Approximate values from a learned model (not calculations)

At the ML-r2SCAN+rVV10 with HSE06 band edges level, a bcc V(110)/tetragonal K$_2$PdCl$_4$(001) Schottky contact (remark: this method failed a lab check) shows a hole injection barrier of 2.17 eV.
At the ML-DFT-r2SCAN level, rhombohedral Al$_{39}$Mg$_4$Ti$_{27}$ in R$\bar{3}$ shows an electronic density of states at the Fermi level N(E$_F$) of 0.525 per eV per atom.
According to ML-DFT-r2SCAN, tetragonal AuMg$_3$Y$_4$ in P4/mmm has a N(E$_F$) including spin-orbit coupling of 0.73 per eV per atom.
At the ML-DFT-r2SCAN level, rhombohedral Mg$_3$Pd$_4$Sb in R$\bar{3}$m shows a calculated density of 7.89 g/cm³.
At the ML-r2SCAN+rVV10 level, monoclinic C$_4$H$_8$N$_4$ in P2$_1$/c shows an E$_{CB2}$ − E$_{CB1}$ of 0.02 eV.
At the ML-DFT-r2SCAN level, tetragonal Fe$_3$Mn$_3$Ni$_3$Pt$_{14}$Sr in P4/mmm shows a v$_F$,rms of 3.97 ×10⁵ m/s.
According to ML-r2SCAN+rVV10, monoclinic CuPbSe$_3$Y in P2$_1$/m has a maximum phonon frequency of 217 cm-1.
At the ML-r2SCAN+U+rVV10 shifted to the HSE06 gap level, trigonal H$_4$Ni$_3$O$_9$Pd$_2$ in P31m shows a birefringence at a wavelength of 589 nm of 0.137.
According to ML-r2SCAN with HSE06 band edges, a Hg-on-Ag antisite in tetragonal Ag$_2$HgLa$_6$SiTe$_{13}$ in I$\bar{4}$2m (in the growth that favours it most) (remark: further charges may be stable) has an E$_f$(q = 0, E$_F$ = E$_{VBM}$) of 0.63 eV.
According to ML-DFT-r2SCAN, a neutral N vacancy in triclinic C$_6$H$_6$N$_4$O$_2$ in P$\bar{1}$ (N-rich) has an unrelaxed defect formation energy of 4.36 eV.
According to ML-DFT-r2SCAN, hexagonal LaPd$_2$Zn$_3$ in P6/mmm has a 633 nm reflectance of 66.2 %.
At the ML-DFT-r2SCAN level, tetragonal As$_5$La$_3$PSc$_3$ in P4mm shows an unscreened free-carrier plasma energy ħω_p of 1.75 eV.
According to ML-r2SCAN+U, triclinic GeMgO$_5$Y in P1 has a vibrational free energy F$_{vib}$ at T = 50 K of 70.5 meV atom⁻¹.
At the ML-DFT-r2SCAN level, cubic CaPtSc$_4$ in F$\bar{4}$3m shows a calculated density of 4.78 g/cm³.
At the ML-DFT-r2SCAN level, triclinic C$_{38}$H$_{30}$Cl$_2$O$_2$P$_2$Ti in P$\bar{1}$ shows a r2SCAN band gap before spin-orbit correction of 2.54 eV.
According to ML-DFT-r2SCAN, rhombohedral CaCo$_2$Fe in R$\bar{3}$m has a 550 nm reflectance of 51.8 %.
According to ML-r2SCAN+U, hexagonal B$_2$FeO$_9$Rh$_3$ in P6$_3$/mmc has a maximum local magnetic moment of 3.9 Bohr magnetons.
According to ML-DFT-r2SCAN, trigonal Ag$_2$MgZr$_2$ in P$\bar{3}$m1 has a width of the hyperbolic region of 0.000 eV.
At the ML-r2SCAN+rVV10 level, Ta(110) on NbB(111) (CrB structure) shows an interfacial distance of 1.85 Å.
According to ML-DFT-r2SCAN, SrMgZnN2 in I4mm has a m$_e$* in the ab plane of 0.47 m₀.
At the ML-DFT-r2SCAN level, tetragonal AlBa$_2$Ge$_4$Si$_2$Sn in P$\bar{4}$m2 shows an electronic density of states at the Fermi level N(E$_F$) of 0.281 per eV per atom.
At the ML-DFT-r2SCAN level, Pt5InSi in P4/mmm shows a smallest eigenvalue of the unscreened plasma frequency tensor of 4.47 eV.
According to ML-r2SCAN+rVV10 and r2SCAN, monoclinic AsFeFrLa$_4$S$_{10}$ in Cc has an IR intensity summed over all modes of 5477 km/mol.
At the ML-r2SCAN with HSE06 band edges level, Sn at the Ge position in orthorhombic distrontium germanide in Pnma (in the growth that favours it most) (remark: further charges may be stable) shows an E$_f$(q = 0, E$_F$ = E$_{VBM}$) of 0.03 eV.